Estimates for ideal, clean interfaces

When a film of IrO$_{2}$(110) on RbNdSe$_{2}$(10$\bar{1}$4) is calculated with ML-estimated r2SCAN+rVV10 (remark: this method failed a lab check: work of separation), the interface separation energy is 1.4 J/m2.
We ran ML-estimated r2SCAN+rVV10 on a film of tetragonal HfO$_{2}$(001) on Rb$_{2}$HgO$_{2}$(001) and found that its interface separation energy is 0.3 J/m2.